| Crystal | Symmetry | Functional | Predicted band gap E_g [eV] |
|---|---|---|---|
| ordered BeIn0.5GaAl0.5S4 | C2/m, no. 12 | ML-HSE06+D3 | 2.6 |
| Cs4SbCdGa2 | P42/m, no. 84 | an ML model of an optimally tuned hybrid with spin-orbit coupling | 1.2 |
| magnesium zinc aluminum nitride MgZn2AlN3 | R3m, no. 160 | ML-HSE06 hybrid DFT | 1.9 |
| BaP4Sb | P-1 | ML-HSE06 hybrid DFT | 0.9 |
| HfTa4Fe6Pt2 intermetallic | I4/mmm, no. 139 | ML-HSE06 hybrid DFT | 0.0 |
| barium copper oxide Ba2Cu7O9 | P42/mmc, no. 131 | ML-HSE06 hybrid DFT | 2.2 |
| LaSc2V3W2O18 | P-1, no. 2 | ML-DD-r2SCANH with spin-orbit coupling | 5.6 |
| Cs3PaSb3Se4O4 | I4mm | ML-HSE06 hybrid DFT | 0.0 |
| TiGa8Pd3O20 | Pc | ML-HSE06 hybrid DFT | 3.1 |
| Ga2TiO2 | P-1 | ML-HSE06 hybrid DFT | 0.0 |
| CsMgScTe3 | Cmcm | ML-HSE06 hybrid DFT | 1.9 |
| Mn4Ge8Sb8Cl7F | R3m, no. 160 | ML-HSE06 hybrid DFT | 0.9 |
| Na4Li2Mg3Zr6Te18 | C2/m, no. 12 | ML-HSE06 hybrid DFT | 0.9 |
| ordered In0.0625Al1.9375GeO | P2, no. 3 | ML-HSEsol | 0.5 |
| Sr2SnTe3 | Immm | ML-HSE06 hybrid DFT | 1.8 |
| Na3Sc5As2Se6O24 | P1, no. 1 | ML-HSE06 hybrid DFT | 5.4 |
| cesium germanide Cs8Ge11 | R-3c, no. 167 | ML-HSE06 hybrid DFT | 1.7 |
| sodium vanadium uranium sulfide Na2V2US6 | C2/m, no. 12 | ML-HSE06 hybrid DFT | 1.5 |
| ordered CaTe0.5Se0.5 | P3m1, no. 156 | ML-HSE06 hybrid DFT | 2.8 |
| strontium tantalum sulfide Sr17Ta10S42 | P1, no. 1 | ML-HSE06 hybrid DFT | 2.2 |
| lead rubidium zirconium oxide Pb16RbZr15O48 | R3, no. 146 | ML-HSE06 hybrid DFT | 0.1 |
| titanium manganese gallium sulfide TiMn2Ga2S7 | C2/m, no. 12 | ML-HSE06 hybrid DFT | 0.7 |
| SnTi2O6 | Pbcn | ML-DD-r2SCANH with spin-orbit coupling | 4.9 |
| strontium magnesium cadmium telluride SrMg6CdTe8 | I-42m, no. 121 | ML-G0W0 with spin-orbit coupling | 3.3 |